Estimates from a network trained on simulations for real and hypothetical materials (not simulated directly):

Formula & Space group & Case & Method & Remark & Result \\
\hline
amorphous 39Ta2O5-34Al2O3-27La2O3 (mol%) & - & - & ML-DFT (r2SCAN) & a learned potential made the glass & per-atom formation energy -3.2 eV atom⁻¹ \\
hexagonal In2MgAs2 & P63/mmc, No. 194 & - & ML-r2SCAN+rVV10 & - & average linear thermal expansion coefficient at room temperature 13 10⁻⁶/K \\
orthorhombic In5PdMg6 & Cmmm, No. 65 & - & ML-DFT (r2SCAN) & - & ω_p 7.4 eV \\
monoclinic Hf2H3N6 & C2/m, No. 12 & - & ML-DFT (r2SCAN) & - & effective mass of holes 1.6 mₑ \\
triclinic SbVS4 & P1, No. 1 & - & ML-r2SCAN+rVV10 & - & effective mass of electrons 2.2 mₑ \\
amorphous 63ZrO2-37SiO2 (mol%) & - & - & ML-DFT (r2SCAN) & a learned potential made the glass & static k value 14 \\
amorphous Cu69Al31 oxynitride with 19% N & - & - & ML-r2SCAN+rVV10 & a learned potential made the glass & mass density ρ_m 4.6 g/cm3 \\
rhombohedral CuAl5O8 & R-3m, No. 166 & - & ML-DFT (r2SCAN) & - & effective mass of holes 8 mₑ \\
triclinic Mo11CrIn3FrS12 & P1, No. 1 & - & ML-r2SCAN+rVV10 & - & estimated VBM–CBM gap 0.0 eV \\
cubic Ac2BaO4 & Fd-3m, No. 227 & - & ML-r2SCAN, quasi-harmonic to first order & - & average linear CTE at room temperature (r2SCAN) 6 10⁻⁶/K \\
cubic Cu(100)/monoclinic As2Se3(010) interface & - & - & ML-r2SCAN+rVV10 with HSE06 band edges & this method failed a lab check & Φ_Bn 1.1 eV \\
orthorhombic C14H8N6O4Pb & P21212, No. 18 & - & ML-hybrid DFT (HSE06) & - & estimated VBM–CBM gap 3.4 eV \\
interface of KNb0.25Ta0.75O3 with KNbO3 on a (001) BiGa0.75In0.25O3 substrate & - & - & an ML model of a dielectric-dependent hybrid + SOC & this method failed a lab check & conduction band offset E_c(second layer) − E_c(first layer) -0.5 eV \\
orthorhombic PtRh4V & Cmmm, No. 65 & - & ML-DFT (r2SCAN) & - & E_form -0.3 eV atom⁻¹ \\
Sr2Ge2OsN2O7 & P42/mnm & - & ML-DFT (r2SCAN) & - & effective mass of electrons 2.4 mₑ \\
BiGaO3/PbSnO3 on SrTiO3(001) & - & - & an ML model of a dielectric-dependent hybrid + SOC & this method failed a lab check & conduction band offset E_c(second layer) − E_c(first layer) -0.3 eV \\
orthorhombic SnNi3La4 & Pmm2, No. 25 & - & ML-DFT (r2SCAN) & - & shear modulus μ 14 GPa \\
orthorhombic YTaO4 & Cmmm, No. 65 & Mg at the Y position & ML-r2SCAN with HSE06 band edges & further charges may be stable & charge-state transition level (0/-1) referenced to the VBM 0.8 eV \\
cubic Pt(111)/cubic TiIr3(110) stack, fit 3 & - & - & ML-r2SCAN+rVV10 & this method failed a lab check & work of separation per unit area 5.3 J m⁻² \\
hexagonal Sn7Al8CoF40 & P63/mmc, No. 194 & - & ML-hybrid DFT (HSE06) & - & estimated VBM–CBM gap 4.1 eV \\
amorphous Hf78La15Y7 oxynitride with 27% N & - & - & ML-DFT (r2SCAN) & a learned potential made the glass & static k value 23 \\
tetragonal La6GePbO2 & P-42m, No. 111 & - & ML-DFT (r2SCAN) & - & E_form -1.6 eV atom⁻¹ \\
amorphous S oxynitride with 12% N & - & - & ML-DFT (r2SCAN) & a learned potential made the glass & per-atom formation energy -1.8 eV atom⁻¹ \\
Os/6H-SiC(0001) interface & - & - & ML-r2SCAN with HSE06 band edges & this method failed a lab check & Φ_Bn 1.9 eV \\